Machine-learning estimates, not calculations

SiC (P63mc), Bi_Si with a neighbouring V_Si in the +3 charge state, 4H / estimated HSE06 / migration barrier 6.66 eV